{"formula": "AgMgIrF6", "sg": "P2_1, no. 4", "xc": "ML-r²SCAN", "static permittivity": 5.60}
{"formula": "C36H16N4O2", "sg": "P-1, no. 2", "xc": "ML-r²SCAN+U and HSE06", "static permittivity": 4.71}
{"formula": "In3Ga2F9", "sg": "R-3c, no. 167", "xc": "ML-r²SCAN", "static permittivity": 24.0}
{"formula": "Na2FeYSi4O12", "sg": "C2, no. 5", "xc": "ML-r²SCAN+U, with HSE06's ε∞", "static permittivity": 8.8}
{"formula": "AgAu3Sc4O8", "sg": "P2/m, no. 10", "xc": "ML-r²SCAN and HSE06", "static permittivity": 13.3}
{"formula": "CaAl4O2F10", "sg": "P1", "xc": "ML-r²SCAN", "static permittivity": 7.3}
{"formula": "MgHfIrAl", "sg": "F-43m, no. 216", "xc": "ML-r²SCAN", "static permittivity": 32.4}
{"formula": "CsY3Cu2Te6", "sg": "C2/m", "xc": "ML-r²SCAN and r²SCAN+rVV10", "static permittivity": 14.7}
{"formula": "RbVO(WO4)", "sg": "P2_12_12_1, no. 19", "xc": "ML-r²SCAN+U and HSE06", "static permittivity": 8.5}
{"formula": "CdO2", "sg": "Pa-3, no. 205", "xc": "ML-r²SCANh", "static permittivity": 8.8}
{"formula": "Sr5As4", "sg": "Cmce, no. 64", "xc": "ML-r²SCAN and r²SCAN+rVV10", "static permittivity": 16.7}
{"formula": "Y9In3Bi2O21", "sg": "C2, no. 5", "xc": "ML-r²SCAN", "static permittivity": 16.7}
{"formula": "K3PS3", "sg": "P2_13, no. 198", "xc": "ML-r²SCAN and r²SCAN+rVV10", "static permittivity": 7.1}
{"formula": "Ba2Ge2As3P", "sg": "C2", "xc": "ML-r²SCAN", "static permittivity": 19.0}
{"formula": "ordered Al2W1.75Mo1.25O12", "sg": "P1, no. 1", "xc": "ML-r²SCAN, with HSE06's ε∞", "static permittivity": 6.36}
{"formula": "Be2SiSb2Os3S8", "sg": "C2/c, no. 15", "xc": "ML-r²SCAN and r²SCAN+rVV10", "static permittivity": 16.7}
{"formula": "Mn2ThCl5", "sg": "P4mm, no. 99", "xc": "ML-r²SCAN+rVV10 and PBEsol+U", "static permittivity": 9.5}
{"formula": "Mn2GeO5", "sg": "Cmc2_1, no. 36", "xc": "ML-r²SCANh", "static permittivity": 11.0}
{"formula": "RbPaTiO5", "sg": "C2/c, no. 15", "xc": "ML-r²SCAN", "static permittivity": 14.2}
{"formula": "LiSiO(OH)3", "sg": "R-3", "xc": "ML-r²SCAN+rVV10", "static permittivity": 4.75}
{"formula": "LiVO3", "sg": "Cm, no. 8", "xc": "ML-r²SCAN", "static permittivity": 12.2}
{"formula": "SrAl2O4", "sg": "Ama2, no. 40", "xc": "ML-r²SCAN", "static permittivity": 9.5}
{"formula": "K4MnTe2Se2", "sg": "P2_1, no. 4", "xc": "ML-r²SCAN+rVV10 and HSE06", "static permittivity": 8.2}
{"formula": "Sr2InSb2WO11", "sg": "R3c, no. 161", "xc": "ML-r²SCAN", "static permittivity": 20.8}